Neural-network predictions for known or invented materials.

We ran ML-r²SCAN+rVV10 with HSE06 band edges on Ge on As's site in Ba3Si2As4 (C2/c) (remark: further charges may be stable) and found that its charge-state transition level (-1/0) referenced to the VBM is 0.9 eV.